Surrogate-model predictions

crystal & symmetry & system & method & migration barrier [eV] \\
\hline
monoclinic hafnium dioxide & - & Pdᵢ migration, neutral & ML-HSE06 & 2.3 \\
zinc-blende ZnS & - & Coᵢ migration, +3 charge state & surrogate r²SCAN & 0.99 \\
θ-aluminium oxide & - & Gaᵢ migration, -1 charge state & estimated r²SCAN & 0.46 \\
3C-carborundum & - & interstitial vanadium diffusion, +2 charge state & ML-predicted r²SCAN & 2.87 \\
zinc-blende gallium(III) arsenide & - & vacancy-assisted diffusion of substitutional silicon on arsenic sites, -2 charge state & surrogate r²SCAN & 2.73 \\
diamond-cubic carbon & - & vacancy-assisted diffusion of substitutional beryllium on carbon sites, +2 charge state & ML-predicted r²SCAN & 4.89 \\
zinc-blende cadmium(II) telluride & - & vacancy-assisted diffusion of substitutional tungsten on cadmium sites, +2 charge state & ML-estimated r²SCAN & 1.82 \\
bulk 2H-tungsten disulphide & - & Siᵢ migration, +2 charge state & ML-predicted HSE06 & 1.31 \\
GaN & P63mc & Nb migration by the vacancy mechanism, wurtzite, on Ga's site, paired with a vacancy of Ga, charge -1 & surrogate HSE06 & 2.74 \\
La2O3 & P-3m1 & C migration by the vacancy mechanism, hexagonal, on O's site, paired with a vacancy of O, charge +2 & surrogate r²SCAN & 1.11 \\
fcc iridium & - & vacancy-assisted diffusion of substitutional germanium on iridium sites & ML-predicted r²SCAN & 2.11 \\
zircon-type ZrSiO₄ & - & Gaᵢ migration, +1 charge state & estimated r²SCAN & 0.19 \\
BeO & P63mc & La migration by the vacancy mechanism, wurtzite, on Be's site, paired with a vacancy of Be, charge -1 & estimated r²SCAN & 2.59 \\
zinc-blende ZnTe & - & vacancy-assisted diffusion of substitutional germanium on zinc sites, neutral & ML-estimated HSE06 & 1.74 \\
orthorhombic yttrium trifluoride & - & Pdᵢ migration, neutral & ML-r²SCAN & 0.72 \\
zinc-blende indium(III) phosphide & - & vacancy-assisted diffusion of substitutional strontium on indium sites, -4 charge state & estimated HSE06 & 2.08 \\